Values estimated by a neural network for known or invented materials (not first-principles results)

ML-r2SCAN+rVV10 run on Ge0.46Nb0.36Si0.18O2.18 glass (remark: a learned potential made the glass) finished: mass density ρ_m = 3.56 g/cm³
ML-r2SCAN+rVV10 run on ZnGaInOx glass (Zn:Ga:In = 73:20:7) (remark: a learned potential made the glass) finished: mass density ρ_m = 5.56 g/cm³
ML-r2SCAN run on glassy W0.64Ni0.21La0.09Al0.06 (remark: a learned potential made the glass) finished: mass density ρ_m = 14.44 g/cm³
ML-r2SCAN+rVV10 run on hafnium silicon tellurium oxynitride glass (Hf0.67Si0.29Te0.04O0.938N0.708) (remark: a learned potential made the glass) finished: mass density ρ_m = 7.89 g/cm³
ML-r2SCAN+rVV10 run on amorphous Ge26Sb4Se70 (remark: a learned potential made the glass) finished: mass density ρ_m = 4.22 g/cm³
ML-r2SCAN+rVV10 run on Al0.51Sr0.4Si0.09O1.34 glass (remark: a learned potential made the glass) finished: mass density ρ_m = 3.58 g/cm³
ML-r2SCAN+rVV10 run on amorphous Si85Li15 oxide (remark: a learned potential made the glass) finished: mass density ρ_m = 2.25 g/cm³
ML-r2SCAN+rVV10 run on Te0.62Ge0.29As0.09 glass (remark: a learned potential made the glass) finished: mass density ρ_m = 5.35 g/cm³
ML-r2SCAN+rVV10 run on amorphous Ta70Nb16Ca14 oxide (remark: a learned potential made the glass) finished: mass density ρ_m = 6.62 g/cm³
ML-r2SCAN+rVV10 run on B0.72Al0.15Si0.09Mg0.04O1.53 glass (remark: a learned potential made the glass) finished: mass density ρ_m = 2.05 g/cm³
ML-r2SCAN+rVV10 run on amorphous Ti69Ta13Nb12Zr6 oxide (remark: a learned potential made the glass) finished: mass density ρ_m = 4.77 g/cm³
ML-r2SCAN+rVV10 run on Ta0.69P0.15Si0.09W0.07O2.49 glass (remark: a learned potential made the glass) finished: mass density ρ_m = 6.05 g/cm³
ML-r2SCAN+rVV10 run on Si0.64Zr0.29W0.07O2.07 glass (remark: a learned potential made the glass) finished: mass density ρ_m = 3.33 g/cm³
ML-r2SCAN+rVV10 run on silicon germanium oxynitride glass (Si0.76Ge0.24O0.255N1.163) (remark: a learned potential made the glass) finished: mass density ρ_m = 3.40 g/cm³
ML-r2SCAN+rVV10 run on amorphous Si41As5S54 (remark: a learned potential made the glass) finished: mass density ρ_m = 2.09 g/cm³
ML-r2SCAN+rVV10 run on Sb0.35As0.32Te0.19Se0.14 glass (remark: a learned potential made the glass) finished: mass density ρ_m = 5.56 g/cm³
ML-r2SCAN+rVV10 run on P0.51S0.27Ge0.22 glass (remark: a learned potential made the glass) finished: mass density ρ_m = 3.01 g/cm³
ML-r2SCAN+rVV10 run on Hf0.47Al0.41Ti0.12O1.8 glass (remark: a learned potential made the glass) finished: mass density ρ_m = 6.69 g/cm³
ML-r2SCAN+rVV10 run on As0.33Sb0.31Te0.2Ge0.16 glass (remark: a learned potential made the glass) finished: mass density ρ_m = 5.60 g/cm³
ML-r2SCAN+rVV10 run on silicon barium calcium oxynitride glass (Si0.71Ba0.16Ca0.13O0.557N0.769) (remark: a learned potential made the glass) finished: mass density ρ_m = 3.43 g/cm³
ML-r2SCAN+rVV10 run on amorphous Si54B46 oxide (remark: a learned potential made the glass) finished: mass density ρ_m = 2.05 g/cm³
ML-r2SCAN+rVV10 run on Si0.65Se0.35 glass (remark: a learned potential made the glass) finished: mass density ρ_m = 3.16 g/cm³
ML-r2SCAN+rVV10 run on Te0.55Ge0.26Sr0.19 glass (remark: a learned potential made the glass) finished: mass density ρ_m = 5.21 g/cm³
ML-r2SCAN+rVV10 run on Te0.67Ge0.24Sb0.09 glass (remark: a learned potential made the glass) finished: mass density ρ_m = 5.55 g/cm³